Estimates from a network trained on simulations (not first-principles results).

## Pm-3n Nb3Pt(100) on P63mc AlN(0001)A, fit 3
ML-r2SCAN+rVV10 with HSE06 band edges results
remark: this method failed a lab check
electron barrier: 2.55 eV